{"formula": "Mo3Pd on amorphous HfO2 with 4.5 O/nm² between them", "xc": "ML-r²SCAN", "remark": "a learned potential made the glass; this method failed a lab check", "effective work function [eV]": 4.5}